According to ML-r2SCAN with HSE06 band edges, a Cr-on-As substitution in FeAs2 (Pnnm) (in the growth regime where the defect forms most readily) (remark: further charges may be stable) has an energy of defect formation with the Fermi level at the gap centre of 2.33 eV. At the ML-r2SCAN with HSE06 band edges level, Mg vacancy in Mg3BeO4 (Pmn21) (in the growth that favours it most) (remark: further charges may be stable) shows an energy of defect formation with the Fermi level at the gap centre of 2.06 eV. At the ML-r2SCAN with HSE06 band edges level, the S vacancy in W18CS35 (P3m1) (in the growth regime where the defect forms most readily) (remark: further charges may be stable) shows an energy of defect formation with the Fermi level at the gap centre of 1.99 eV. According to ML-r2SCAN with HSE06 band edges, a F-on-O substitution in AlScTeO6 (P-31c) (in the growth regime where the defect forms most readily) (remark: further charges may be stable) has an energy of defect formation with the Fermi level at the gap centre of 0.92 eV.